Estimated by a model fitted to DFT

P-3m1 PdTe2(0001) on Fd-3m HfW2(111) | ML-predicted r2SCAN+rVV10 | ideal work of separation: 3.06 J m-2
F-43m InAs(111)A on F-43m BN(111)A | ML-predicted r2SCAN+rVV10 | ideal work of separation: 1.68 J m-2
cubic GaAs(111)A/trigonal SrMg2Sb2(0001) | ML-predicted r2SCAN+rVV10 | ideal work of separation: 0.93 J m-2
tetragonal NbP(001)/hexagonal ZnO(10-10) | ML-predicted r2SCAN+rVV10 (remark: this method failed a lab check: work of separation) | ideal work of separation: 2.49 J m-2
trigonal ZrTe2(0001)/cubic LaPd3(100) | ML-predicted r2SCAN+rVV10 | ideal work of separation: 1.32 J m-2
P42/mnm IrO2(100) on Fm-3m Fe3Si(110) | ML-predicted r2SCAN+rVV10 | ideal work of separation: 3.85 J m-2
orthorhombic PtGe(001)/orthorhombic V6Si5(011) | ML-predicted r2SCAN+rVV10 | ideal work of separation: 2.61 J m-2
P-3m1 Sb2Te(0001) on P63/mmc Be(0001) | ML-predicted r2SCAN+rVV10 | ideal work of separation: 0.79 J m-2
P-6m2 WC(10-11) on Pnma Mg2SiO4(100) | ML-predicted r2SCAN+rVV10 (remark: this method failed a lab check: work of separation) | ideal work of separation: 1.3 J m-2
tetragonal Sr2TiO4(001)/orthorhombic As2O5(100) | ML-predicted r2SCAN+rVV10 | ideal work of separation: 1.52 J m-2
delafossite PtCoO2(01-12)/hexagonal BaAgSb(0001) | ML-predicted r2SCAN+rVV10 (remark: this method failed a lab check: work of separation) | ideal work of separation: 0.84 J m-2
cubic BaMoO3(100)/rhombohedral LiPb(10-11) | ML-predicted r2SCAN+rVV10 | ideal work of separation: 1.72 J m-2
fcc Al(100)/tetragonal SnO2(101) | ML-predicted r2SCAN+rVV10 (remark: this method failed a lab check: work of separation) | ideal work of separation: 2.69 J m-2
P63/mmc Ru(0001) on Fm-3m ScB12(111) | ML-predicted r2SCAN+rVV10 | ideal work of separation: 5.82 J m-2
β-ZrMo2O8(11-1)/monoclinic Ta2O5(111) | ML-predicted r2SCAN+rVV10 | ideal work of separation: 1.22 J m-2
film of Au(001) on Sr-terminated SrHfO3(010) (orthorhombic perovskite structure) | ML-predicted r2SCAN+rVV10 (remark: this method failed a lab check: a work of adhesion's change between two substrates) | ideal work of separation: 0.91 J m-2
tetragonal TaAs(001)/rock-salt KI(100) | ML-predicted r2SCAN+rVV10 (remark: this method failed a lab check: work of separation) | ideal work of separation: 0.04 J m-2
hexagonal YGa2(0001)/cubic TbHg(110) | ML-predicted r2SCAN+rVV10 | ideal work of separation: 2.23 J m-2
tetragonal TiAl3(001)/hexagonal ZnO(11-20) | ML-predicted r2SCAN+rVV10 (remark: this method failed a lab check: work of separation) | ideal work of separation: 2.71 J m-2
L12 Ni3Si(110)/monoclinic TaSb2(10-1) | ML-predicted r2SCAN+rVV10 | ideal work of separation: 2.55 J m-2
tetragonal WB(112)/rhombohedral Ni3S2(10-11) | ML-predicted r2SCAN+rVV10 | ideal work of separation: 2.43 J m-2
Ti(0001) on Si3N4(10−10) (α-silicon nitride structure) | ML-predicted r2SCAN+rVV10 (remark: this method failed its lab check) | ideal work of separation: 3.93 J m-2
film of V(110) on KCl(110) (rock salt structure) | ML-predicted r2SCAN+rVV10 (remark: this method failed a lab check: a work of adhesion's change between two substrates) | ideal work of separation: 0.61 J m-2
Pmn21 WTe2(001) on P21/m TiS3(10-1) | ML-predicted r2SCAN+rVV10 (remark: this method failed a lab check: work of separation) | ideal work of separation: 0.31 J m-2
cubic BeSe(111)A/monoclinic V2O5(001) | ML-predicted r2SCAN+rVV10 | ideal work of separation: 1.1 J m-2
monoclinic Ta6S(100)/hexagonal Ti2InN(0001) | ML-predicted r2SCAN+rVV10 | ideal work of separation: 4.02 J m-2
rock-salt ErAs(100)/orthorhombic SrNbO3(010) | ML-predicted r2SCAN+rVV10 | ideal work of separation: 2.21 J m-2
I4/mmm CaO2(001) on R3c LiNbO3(11-20) | ML-predicted r2SCAN+rVV10 | ideal work of separation: 0.43 J m-2
cubic ScS(100)/tetragonal Ta2B(211) | ML-predicted r2SCAN+rVV10 | ideal work of separation: 2.22 J m-2
hexagonal Zr(0001)/cubic LaB6(111) | ML-predicted r2SCAN+rVV10 | ideal work of separation: 3.12 J m-2
Pnma Ir2Si(100) on Pm-3m Cu3Au(110) | ML-predicted r2SCAN+rVV10 | ideal work of separation: 4.09 J m-2
hexagonal Ti(0001)/rhombohedral Ti5Al2C3(0001) | ML-predicted r2SCAN+rVV10 | ideal work of separation: 4.42 J m-2